| compound | method | remark | Schottky barrier height for electrons [eV] |
|---|---|---|---|
| hexagonal TaB2 (10-11) on top of trirutile ZnSb2O6 (100) | ML-r²SCAN+rVV10 with HSE06 band edges | this method failed a lab check | -0.39 |
| orthorhombic NbB (111) on top of monoclinic Ga2O3 (100) | ML-r²SCAN+rVV10 with HSE06 band edges | this method failed a lab check | 0.23 |
| face-centered cubic Au (110) on top of tetragonal Ca4As2O (001) | ML-r²SCAN+rVV10 with HSE06 band edges | this method failed a lab check | 0.87 |
| rhombohedral SrSn2As2 (0001) on top of monoclinic Lu2SiO5 (11-1) | ML-r²SCAN+rVV10 with HSE06 band edges | this method failed a lab check | 2.36 |
| bct In (101) on top of cubic TiPtSn (110) | ML-r²SCAN+rVV10 with HSE06 band edges | this method failed a lab check | 0.66 |
| tetragonal TaP (101) on top of rhombohedral ScCl3 (0001) | ML-r²SCAN+rVV10 with HSE06 band edges | this method failed a lab check | 0.94 |
| R-3m Bi4Se3(0001) on P-1 HfZrO4(001) [baddeleyite (001)], fit 2 | ML-r²SCAN+rVV10 with HSE06 band edges | this method failed a lab check | 1.71 |
| I4/mmm Mn2Au(001) on P43212 Y2Ge2O7(001), fit 2 | ML-r²SCAN+rVV10 with HSE06 band edges | this method failed a lab check | 1.16 |